Task: estimate the ML model of a learned potential result for a-(SiO₂)₀.₉₄₂(Ta₂O₅)₀.₀₅₈.
Answer: density 2.74 g/cm³

Task: estimate the ML model of a learned potential result for amorphous Ga oxynitride with 35% N.
Answer: density 4.43 g/cm³

Task: estimate the ML model of a learned potential result for amorphous Y48La34Sb18 oxide.
Answer: density 5.25 g/cm³

Q: What does an ML model of a learned potential give for amorphous Si59Y31Al10 oxide?
A: The density is 3.23 g/cm³.

Q: What does an ML model of a learned potential give for a-Si₀.₇₇Sc₀.₂₁Mg₀.₀₂O₁.₆₃₃N₀.₁₆₁?
A: The density is 2.55 g/cm³.

Q: What does an ML model of a learned potential give for a-Sn₂₈Sb₄Te₆₈?
A: The density is 5.95 g/cm³.

Task: estimate the ML model of a learned potential result for a-Ga₉Ge₁₇S₇₄.
Answer: density 2.46 g/cm³

Task: estimate the ML model of a learned potential result for a-(SiO₂)₀.₆₁₈(Ta₂O₅)₀.₂₄₃(La₂O₃)₀.₀₇₂(TiO₂)₀.₀₆₆.
Answer: density 4.60 g/cm³

Task: estimate the ML model of a learned potential result for a-Si₇As₃₄Te₁₄S₄₅.
Answer: density 3.37 g/cm³

Q: What does an ML model of a learned potential give for a-Ge₁₀As₁₄Sb₁₈Te₁₇S₄₁?
A: The density is 4.13 g/cm³.

Task: estimate the ML model of a learned potential result for a-Ga₉Ge₃₆Te₃S₅₂.
Answer: density 3.54 g/cm³

Task: estimate the ML model of a learned potential result for amorphous Ge55Ga12S19Se14.
Answer: density 4.42 g/cm³